Estimates from a network trained on simulations for possibly hypothetical materials (not calculations):

When Fm-3m LiI(100) contacted by Pm-3m NiAl(110) is calculated with ML-r2SCAN+rVV10 with HSE06 band edges (remark: this method failed a lab check), the φ_Bn is 3.12 eV. When the (110) surface plane of PtPdTe₄ [#10] is calculated with ML-r2SCAN+rVV10, the work function Φ is 4.93 eV. When the (001) surface plane of ordered V₃Sb₀.₂P₁₂.₈ [#5] (from the bulk band edges) is calculated with ML-DFT-HSE06, the valence band maximum below the vacuum level is 5.33 eV. We ran ML-DFT-HSE06 on LaCa₃H₉ [#164] and found that its estimated band gap is 1.24 eV. We ran ML-r2SCAN+rVV10 on Ag₄Al₄SrGe₂Te₂S₁₁ [#1] (at T = 300 K) and found that its lattice thermal conductivity without isotope scattering is 0.50 W/(m·K). When 1L-WSSe (Se side down) in contact with Co(0001) is calculated with ML-r2SCAN+rVV10, the work of separation without relaxation is 0.94 J/m2. We ran ML-r2SCAN with HSE06's shift on non-crystalline germanium zirconium aluminum titanium oxide (Zr/(Ge+Zr+Al+Ti) = 0.15, Al/(Ge+Zr+Al+Ti) = 0.13, Ti/(Ge+Zr+Al+Ti) = 0.07) (remark: a learned potential made the glass; this method failed a lab check) and found that its estimated optical band gap E_g from the Tauc plot is 4.86 eV. When Si0.15625Ge0.84375/Al0.1875Ga0.8125Sb on In0.45Ga0.55As(110) is calculated with ML-HSE06+SOC (remark: this method failed a lab check), the conduction band offset (second layer relative to the first layer) is 0.55 eV. When SnLi₃RbS₄ [#215] is calculated with ML-QSGW, the estimated band gap is 5.33 eV. When PbHfO3/KTaO3 on Ba0.5Sr0.5ZrO3(001) is calculated with an ML model of a dielectric-dependent hybrid+SOC (remark: this method failed a lab check), the conduction band offset (second layer relative to the first layer) is -0.45 eV. We ran ML-DFT-r2SCAN on KNiPaTe3 [Cmcm] and found that its formation energy per atom is -0.98 eV atom⁻¹. When Cu3Cr2O9 [Pnma] is calculated with ML-DFT-HSE06, the estimated band gap is 2.87 eV.